Within ML-r2SCAN+U, Sn18MoO17F22 [C2] is found to have a transverse sound speed of 1.92 km/s. TaW4Bi [P4/nmm] was studied in ML-DFT-r2SCAN, where its transverse sound speed equals 1.84 km/s. Fr2UI6 [Fm-3m] was studied in ML-r2SCAN+U, where its transverse sound speed equals 1.013 km/s. SrTeF5 [C2/c] was studied in ML-r2SCAN+U, where its transverse sound speed equals 1.95 km/s. Within ML-DFT-r2SCAN, Ba8HfMgIn3Ga2 [I4/mmm] is found to have a transverse sound speed of 1.68 km/s. Within ML-r2SCAN+U+rVV10, rubidium tin iodide [P6_3/mmc] is found to have a transverse sound speed of 1.027 km/s. Within ML-r2SCAN+rVV10, Rb3Os2I9 [P63/mmc] is found to have a transverse sound speed of 1.074 km/s. Within ML-DFT-r2SCAN, Ba2Pd4As3Pt [P-4m2] is found to have a transverse sound speed of 1.73 km/s. FeAlS(PS4) [P2_1/c] was studied in ML-r2SCAN+U, where its transverse sound speed equals 2.43 km/s. Within ML-DFT-r2SCAN, Sc2VZn16 [R3m] is found to have a transverse sound speed of 2.89 km/s. AgPd4Au [Cmmm] was studied in ML-DFT-r2SCAN, where its transverse sound speed equals 1.90 km/s. CrCu2F8 [P-1] was studied in ML-r2SCAN+rVV10, where its transverse sound speed equals 2.64 km/s. Within ML-DFT-r2SCAN, Ca5Bi2Sb [I4/mcm] is found to have a transverse sound speed of 2.35 km/s. Within ML-DFT-r2SCAN, PbAg(SeO3)2 [C2/c] is found to have a transverse sound speed of 1.57 km/s. Within ML-DFT-r2SCAN, Mg2ZrCd2Ag9Au2 [Cmc2_1] is found to have a transverse sound speed of 1.74 km/s. Within ML-DFT-r2SCAN, Mg3PdAl3Ge2 [P-62m] is found to have a transverse sound speed of 3.29 km/s. Within ML-DFT-r2SCAN, YbPt4Cd [F-43m] is found to have a transverse sound speed of 1.98 km/s. V4Mn5Ga [P4/mmm] was studied in ML-DFT-r2SCAN, where its transverse sound speed equals 3.42 km/s. Within ML-DFT-r2SCAN, ZnNb2Mo3 [Cmmm] is found to have a transverse sound speed of 2.82 km/s. HgSnSe2 [I4/mcm] was studied in ML-r2SCAN+rVV10, where its transverse sound speed equals 1.29 km/s. Ba2Y [I4_1/acd] was studied in ML-DFT-r2SCAN, where its transverse sound speed equals 1.44 km/s. Hf9Cu15Ni8N3 [C2/m] was studied in ML-DFT-r2SCAN, where its transverse sound speed equals 2.60 km/s. Zr2Al3Ru [P6_3/mmc] was studied in ML-DFT-r2SCAN, where its transverse sound speed equals 3.95 km/s. As3AlO [Cmcm] was studied in ML-DFT-r2SCAN, where its transverse sound speed equals 2.46 km/s.